{"compound": "Ga4Ho3", "space_group": "Immm", "system": "(010) surface", "method": "ML-DFT (PBEsol)", "surface formation energy [J/m^2]": 1.09}
{"compound": "Sn3LiGe", "space_group": "Cmcm", "system": "(001) surface", "method": "ML-r2SCAN meta-GGA", "surface formation energy [J/m^2]": 0.51}
{"compound": "Pd2Co4Sc9", "space_group": "P-43m", "system": "(221) surface", "method": "ML-r2SCAN+D4", "surface formation energy [J/m^2]": 1.58}
{"compound": "MgAg2SiTeSe3", "space_group": "Cm", "system": "(010) surface", "method": "ML-r2SCAN meta-GGA", "surface formation energy [J/m^2]": 0.39}
{"compound": "Na2GeS3", "space_group": "P-1", "system": "(001) surface", "method": "ML-r2SCAN+rVV10", "surface formation energy [J/m^2]": 0.29}
{"compound": "HfTi2O6", "space_group": "I41/amd", "system": "(001) surface", "method": "ML-r2SCAN+rVV10", "surface formation energy [J/m^2]": 1.11}
{"compound": "Ti3AlN5", "space_group": "C2/m", "system": "(20-3) surface", "method": "ML-DFT (PBEsol)", "surface formation energy [J/m^2]": 1.34}
{"compound": "CaNiP4O12", "space_group": "C2221", "system": "(100) surface", "method": "ML-r2SCAN meta-GGA", "surface formation energy [J/m^2]": 0.72}